Rough figures, taken from calculations and perturbed at random

Compound	Case	Functional	Transition level above valence band (+2/0) [eV]
corundum (Al2O3)	Hf(Al)-Si(Al)	approximate HSE06	5.57